Estimates, from a fitted model

# ML-estimated volume per atom [Å³]; ML-estimated melting point [kelvin]
GaGd3NiO7 | 12.6, 2152
AgGeO4Y | 14.1, 1501
CsO8P3 | 15.4, 921
AgPt4Tm | 17.0, 1950
CaRbSbSe4 | 31, 917
Ga5La3SnTe14 | 32, 1144
H9N4Na6O3 | 11.5, 564
Li2GaRu | 13.9, 1020
Ba4Ti3IrS12 | 23, 1455
MnH6CBr3ClO3 | 15.5, 479
La0.7Sr0.3CoO3 | 11.4, 1750
TlCd2Cl7 | 27, 646
HfNiSe6Tl2 | 25, 1032
YBiAs1.2P0.8O8 | 13.0, 1466
NiPt3 | 14.1, 1765
Cd2CeGe4Ni4 | 16.4, 1289